Crystal  Space group  System  Functional  Remark  Formation energy (EF = Eg/2) [eV]
InS  #187  indium-site vacancy, at the chemical potential limit most favorable to the defect  ML-r2SCAN+rVV10 with HSE06 band edges  further charges may be stable  2.39
Bi2WO6  #13  bismuth-site vacancy, at the chemical potential limit most favorable to the defect  ML-r2SCAN with HSE06 band edges  further charges may be stable  2.24